{"formula": "1L-GeS/MoSi2(110) interface", "xc": "ML-r²SCAN+rVV10", "unrelaxed work of adhesion [J m⁻²]": 1.44}
{"formula": "1L-h-BN/Ir(110) interface", "xc": "ML-r²SCAN+rVV10", "unrelaxed work of adhesion [J m⁻²]": 1.02}
{"formula": "1L-GeSe/Pt(110) interface", "xc": "ML-r²SCAN+rVV10", "unrelaxed work of adhesion [J m⁻²]": 3.64}
{"formula": "1L-Sb2Te3/ZrSiSe interface", "xc": "ML-r²SCAN+rVV10", "unrelaxed work of adhesion [J m⁻²]": 0.31}
{"formula": "1L-arsenene/Cu(100) interface", "xc": "ML-r²SCAN+rVV10", "unrelaxed work of adhesion [J m⁻²]": 1.23}
{"formula": "1L-Bi2Te3/Tl(10-10) interface", "xc": "ML-r²SCAN+rVV10", "unrelaxed work of adhesion [J m⁻²]": 0.45}
{"formula": "1L-GeS/1T-TaS2 interface", "xc": "ML-r²SCAN+rVV10", "unrelaxed work of adhesion [J m⁻²]": 0.33}
{"formula": "1L-MoS2/HfN(100) interface", "xc": "ML-r²SCAN+rVV10", "unrelaxed work of adhesion [J m⁻²]": 1.52}
{"formula": "monolayer WSe2 on RhTe2", "xc": "ML-r²SCAN+rVV10", "unrelaxed work of adhesion [J m⁻²]": 0.32}
{"formula": "monolayer GeS on Ir(100)", "xc": "ML-r²SCAN+rVV10", "unrelaxed work of adhesion [J m⁻²]": 3.47}
{"formula": "monolayer SnS on Zn(10-10)", "xc": "ML-r²SCAN+rVV10", "unrelaxed work of adhesion [J m⁻²]": 0.52}
{"formula": "1L-MoSSe (Se side down)/Cd(10-10) interface", "xc": "ML-r²SCAN+rVV10", "unrelaxed work of adhesion [J m⁻²]": 0.43}
{"formula": "1L-MoS2/TiS2 interface", "xc": "ML-r²SCAN+rVV10", "unrelaxed work of adhesion [J m⁻²]": 0.28}
{"formula": "1L-SnS/Nb(110) interface", "xc": "ML-r²SCAN+rVV10", "unrelaxed work of adhesion [J m⁻²]": 4.46}
{"formula": "1L-BiOBr/Ru(11-20) interface", "xc": "ML-r²SCAN+rVV10", "unrelaxed work of adhesion [J m⁻²]": 0.82}
{"formula": "1L-HfS2/Hf(10-10) interface", "xc": "ML-r²SCAN+rVV10", "unrelaxed work of adhesion [J m⁻²]": 2.74}
{"formula": "1L-PbI2/Pd(111) interface", "xc": "ML-r²SCAN+rVV10", "unrelaxed work of adhesion [J m⁻²]": 1.11}
{"formula": "monolayer MoSi2N4 on TaS2", "xc": "ML-r²SCAN+rVV10", "unrelaxed work of adhesion [J m⁻²]": 0.32}
{"formula": "1L-WSe2/In(101) interface", "xc": "ML-r²SCAN+rVV10", "unrelaxed work of adhesion [J m⁻²]": 0.39}
{"formula": "monolayer HfS2 on TiC(100)", "xc": "ML-r²SCAN+rVV10", "unrelaxed work of adhesion [J m⁻²]": 0.53}
{"formula": "monolayer InSe on TaC(100)", "xc": "ML-r²SCAN+rVV10", "unrelaxed work of adhesion [J m⁻²]": 0.57}
{"formula": "monolayer h-BN on As(01-12)", "xc": "ML-r²SCAN+rVV10", "unrelaxed work of adhesion [J m⁻²]": 0.29}
{"formula": "1L-ZrS3/Cu(110) interface", "xc": "ML-r²SCAN+rVV10", "unrelaxed work of adhesion [J m⁻²]": 1.98}
{"formula": "1L-ZrSe2/IrO2(110) interface", "xc": "ML-r²SCAN+rVV10", "unrelaxed work of adhesion [J m⁻²]": 0.40}
{"formula": "1L-BiOI/Ca2N interface", "xc": "ML-r²SCAN+rVV10", "unrelaxed work of adhesion [J m⁻²]": 1.36}
{"formula": "1L-ZrS3/Ru(11-20) interface", "xc": "ML-r²SCAN+rVV10", "unrelaxed work of adhesion [J m⁻²]": 5.13}
{"formula": "1L-BiOBr/Cu(110) interface", "xc": "ML-r²SCAN+rVV10", "unrelaxed work of adhesion [J m⁻²]": 0.55}
{"formula": "1L-SnS/Ir(100) interface", "xc": "ML-r²SCAN+rVV10", "unrelaxed work of adhesion [J m⁻²]": 2.86}
{"formula": "1L-α-In2Se3 (tetrahedral In down)/ZrSiS interface", "xc": "ML-r²SCAN+rVV10", "unrelaxed work of adhesion [J m⁻²]": 0.29}
{"formula": "1L-Bi2Se3/NiSi2(110) interface", "xc": "ML-r²SCAN+rVV10", "unrelaxed work of adhesion [J m⁻²]": 0.42}
{"formula": "1L-ZrS2/Ni(100) interface", "xc": "ML-r²SCAN+rVV10", "unrelaxed work of adhesion [J m⁻²]": 2.08}
{"formula": "1L-Bi2Te3/Pd(110) interface", "xc": "ML-r²SCAN+rVV10", "unrelaxed work of adhesion [J m⁻²]": 2.61}